Surrogate-model predictions

crystal  symmetry  system  theory  remark  result
monoclinic ZrO2  P2_1/c, no. 14  substitutional carbon impurity at the oxygen site neighboring the potassium interstitial (C_O–K_i)  surrogate HSE06  shallow levels aren't counted  trap level Et − Ev (5+/4+) 2.67 eV
HfSiO4  I4_1/amd, no. 141  interstitial zinc (Zn_i) diffusion, zircon-type, 1+ charge state  ML-estimated HSE06  -  migration barrier 0.15 eV
anatase TiO2  I41/amd  F on O's site next to I on O's site  ML-HSE06  -  binding energy Eb ((F_O–I_O) (q = +2) from F_O (q = +1) + I_O (q = +1), positive = bound) 0.06 eV
Ge  -  substitutional indium impurity neighboring a substitutional platinum impurity (In_Ge–Pt_Ge)  estimated HSE06  -  binding energy Eb (Fermi level at the conduction band minimum, positive = bound) 0.07 eV
alpha-quartz SiO2  P3_221, no. 154  beryllium interstitial neighboring the lithium interstitial (Be_i–Li_i)  ML-predicted HSE06  -  binding energy Eb ((Be_i–Li_i) (q = +3) from Be_i (q = +2) + Li_i (q = +1), positive = bound) -1.65 eV
MoS2  P6_3/mmc, no. 194  interstitial chlorine (Cl_i) diffusion, bulk 2H, 1- charge state  ML-predicted r²SCAN  -  migration barrier 0.93 eV
MgO  -  substitutional phosphorus impurity at the oxygen site neighboring the beryllium interstitial (P_O–Be_i)  ML-HSE06  -  binding energy Eb (neutral defects, positive = bound) 3.47 eV
Si  -  substitutional nitrogen impurity neighboring the chromium interstitial (N_Si–Cr_i)  ML-predicted HSE06  -  binding energy Eb ((N_Si–Cr_i) (q = 0) from N_Si (q = -1) + Cr_i (q = +1), positive = bound) 1.89 eV
HfZrO4  Pc, no. 7  oxygen monovacancy neighboring the copper interstitial (V_O–Cu_i), ordered alloy structure  ML-predicted HSE06  -  binding energy Eb ((V_O–Cu_i) (q = -1) from V_O (q = 0) + Cu_i (q = -1), positive = bound) 1.38 eV
monoclinic HfO2  P21/c  C on Hf's site next to interstitial Li  ML-estimated HSE06  -  binding energy Eb ((C_Hf–Li_i) (q = -5) from C_Hf (q = -4) + Li_i (q = -1), positive = bound) 2.63 eV
β-Ga2O3  C2/m, no. 12  substitutional silicon impurity at the gallium site neighboring the beryllium interstitial (Si_Ga–Be_i)  estimated HSE06  -  binding energy Eb ((Si_Ga–Be_i) (q = +1) from Si_Ga (q = +1) + Be_i (q = 0), positive = bound) 0.06 eV
ZnO  -  substitutional copper impurity at the zinc site neighboring a substitutional tellurium impurity at the oxygen site (Cu_Zn–Te_O)  ML-HSE06  -  binding energy Eb (neutral defects, positive = bound) 0.57 eV
GaN  -  substitutional oxygen impurity at the nitrogen site neighboring the chlorine interstitial (O_N–Cl_i)  ML-HSE06  shallow levels aren't counted  trap level Et − Ev (1+/0) 1.68 eV
In2O3  Ia-3  C migration by the interstitial mechanism, bixbyite, charge 0  surrogate r²SCAN  -  migration barrier 2.22 eV
2H-WS2  P63/mmc  In on W's site next to a vacancy of S  ML-HSE06  shallow levels aren't counted  trap level Et − Ev (1-/2-) 0.53 eV
AlN  -  substitutional rhenium impurity at the aluminum site neighboring the hydrogen interstitial (Re_Al–H_i)  surrogate HSE06  -  binding energy Eb ((Re_Al–H_i) (q = +4) from Re_Al (q = +3) + H_i (q = +1), positive = bound) -1.72 eV